Rough figures, taken from calculations and perturbed at random

[approximate HSE06] monoclinic HfO₂ in P2₁/c, Nb–Ca complex (NbHf–CaHf): transition level above valence band (-1/-2) = 3.96 eV
[approximate HSE06] α-Al2O3 in R-3c, Ge on Al's site next to Ti on Al's site: binding energy (positive if they attract) (Ge_Al(+1) + Ti_Al(+1) → Ge_Al–Ti_Al(+2)) = -0.26 eV
[approximate HSE06] diamond cubic Si, Zn–Ge complex (ZnSi–GeSi): transition level above valence band (-1/-2) = 0.74 eV